Surrogate-model predictions

sapphire (Al2O3), Na interstitial complexed with Y on the Al site (Na_i–Y_Al) by ML-hybrid DFT (HSE06) => binding energy of the complex (energy cost of separating the pair) for (Y_Al–Na_i)⁺ formed from Y_Al⁰ + Na_i⁺ 0.14 eV